At the ML-r2SCAN+rVV10 level, monoclinic ordered AgScTe0.5Se1.5 (C2, #5) (at T = 300 K) shows an isotope-pure lattice thermal conductivity (LTC) of 0.6 W/m-K.
According to ML-r2SCAN, monoclinic Sr2PdCu3Ge4 (Pm, #6) has a bulk modulus B0 of 80 GPa.